These calculated values have been blurred a little, so none is exact

Task: estimate the approximate HSE06 result for the La_Zr-Ti_Zr complex in monoclinic ZrO2 (remark: the host may rearrange around La_Zr–Ti_Zr(+2); the host may rearrange around La_Zr(+1)).
Answer: energy released by the reaction La_Zr(+1) + Ti_Zr(+1) → La_Zr–Ti_Zr(+2) 0.85 eV

Task: estimate the approximate HSE06 result for the nearest-neighbour pair of one B atom in place of a host Al atom and one Si atom in place of a host Al atom in wurtzite AlN.
Answer: binding energy (positive if they attract) (Fermi level at mid-gap) -0.2 eV

Task: estimate the approximate HSE06 result for N on O's site next to Y on Zr's site in HfZrO4 (space group Pc) (an ordered alloy) (remark: the host may rearrange around N_O–Y_Zr(+6); N_O–Y_Zr(+6) may not be converged; the host may rearrange around N_O(+5); N_O(+5) may not be converged; the host may rearrange around Y_Zr(+1)).
Answer: binding energy (positive if they attract) (N_O(+5) + Y_Zr(+1) → N_O–Y_Zr(+6)) 1.62 eV

Q: What does approximate HSE06 give for La on Hf's site next to interstitial H in baddeleyite-type HfO2?
A: The binding energy with the Fermi level at mid-gap is 0.11 eV.